Learned estimates of DFT results for known or invented materials:

1. tetragonal Zr₃Ru₂ (#139): ML-DFT-r2SCAN predicted E_g 0.00 eV
2. K3RbLi2Ga2F12 (Fm-3m): ML-DFT-r2SCAN predicted E_g 7.48 eV
3. monoclinic HfPbBr₄Cl₂ (#8): ML-DFT-r2SCAN predicted E_g 3.67 eV
4. tetragonal TmSnRu₂ (#123): ML-DFT-r2SCAN (remark: 4f levels left out) predicted E_g 0.00 eV
5. tetragonal SbGeON (#115): ML-DFT-r2SCAN predicted E_g 0.00 eV
6. orthorhombic Pd₂CuAl (#59): ML-DFT-r2SCAN predicted E_g 0.00 eV
7. monoclinic Ba₆SbTe₂Br₃ (#12): ML-r²SCAN+rVV10 predicted E_g 0.00 eV
8. tetragonal Pt₃Cu₄Pd₂ (#139): ML-DFT-r2SCAN predicted E_g 0.00 eV